Estimated by a model fitted to DFT

[surrogate r²SCAN+rVV10] LiF(100) (Fm3̄m) on top of NdPdBi(110) (F4̄3m): work of separation = 0.45 J m⁻²
[surrogate r²SCAN+rVV10] AlTi₄N₃(0001) (P6₃/mmc) on top of Ba₃As₂O₈(0001) (R3̄m) (remark: this method failed a lab check: work of separation): work of separation = 0.66 J m⁻²
[surrogate r²SCAN+rVV10] MgV₂O₆(101̄) (C2/m) on top of GeS(100) (Pnma): work of separation = 0.51 J m⁻²
[surrogate r²SCAN+rVV10] Aem2 Bi2TeO5(100) on P42/nmc HfO2(100): work of separation = 1.07 J m⁻²
[surrogate r²SCAN+rVV10] Au(001)/Ti-terminated Ti₂AlC(0001) interface (remark: this method has passed no lab check, and failed one on pairs that react): work of separation = 4.38 J m⁻²
[surrogate r²SCAN+rVV10] Ti₅Te₄(100) (I4/m) on top of Cu(100) (Fm3̄m): work of separation = 1.01 J m⁻²
[surrogate r²SCAN+rVV10] SrPd₂(111) (Fd3̄m) on top of Pt(111) (Fm3̄m): work of separation = 2.96 J m⁻²
[surrogate r²SCAN+rVV10] Nb₃Au(110) (Pm3̄n) on top of Ti(0001) (P6₃/mmc): work of separation = 4.57 J m⁻²
[surrogate r²SCAN+rVV10] TaSb₂(001) (C2/m) on top of HgCdO₂(111̄) (C2/m) (remark: this method failed a lab check: work of separation): work of separation = 2.77 J m⁻²
[surrogate r²SCAN+rVV10] PdGa(111) (P2₁3) on top of InSiTe₃(0001) (P3̄1m) (remark: this method failed a lab check: work of separation): work of separation = 1.33 J m⁻²
[surrogate r²SCAN+rVV10] Fm-3m LaTe(100) on P-421c Pd4S(001): work of separation = 2.73 J m⁻²
[surrogate r²SCAN+rVV10] SrTl(111) (Pm3̄m) on top of Mg(0001) (P6₃/mmc): work of separation = 1.27 J m⁻²